Output of a DFT surrogate for possibly hypothetical materials.

Within ML-HSE06 hybrid DFT, V_Mn in Mn2ZnGeSe4 [P1] (remark: further charges may be stable) is found to have a trap level Et − Ev (0/-1) of 0.45 eV.